Q: What does ML-r2SCAN with HSE06's shift give for amorphous Al65Sn35 oxynitride with 11% N (remark: a learned potential made the glass; this method failed a lab check)?
A: The predicted optical gap E_opt from Tauc extrapolation is 3.31 eV.

Q: What does ML-r2SCAN meta-GGA give for Co4 Fe3 Pd9 Ta2 [P4/mmm, tetragonal]?
A: The modulus of elasticity in shear is 82 GPa.

Q: What does ML-r2SCAN meta-GGA give for the (211) O4 Zn2 Zr1 surface [Imma, orthorhombic] (from the bulk band edges)?
A: The valence band maximum below the vacuum level is 5.87 eV.

Task: estimate the ML-r2SCAN meta-GGA result for the (100) surface of LuTa [Fm-3m].
Answer: workfunction 3.16 eV

Task: estimate the ML-r2SCAN+rVV10 result for amorphous Si44Ge36Te20 (remark: a learned potential made the glass).
Answer: density ρ 4.34 g/cm3

Task: estimate the ML-r2SCAN meta-GGA result for Ca2 F2 Hg1 O2 [C2/m, monoclinic].
Answer: valence-band hole effective mass 3.3 m₀

Q: What does ML-r2SCAN meta-GGA give for one iridium and one antimony atom with their lattice sites swapped in Ir2 La1 Sb2 [I4/mmm, tetragonal] (charge: 0)?
A: The defect formation energy E_form of a closely spaced antisite pair is 2.46 eV.

Q: What does ML-r2SCAN+rVV10 give for Al1 Cd2 Fr1 Se4 [P42cm, tetragonal]?
A: The conduction-band effective mass is 0.212 m₀.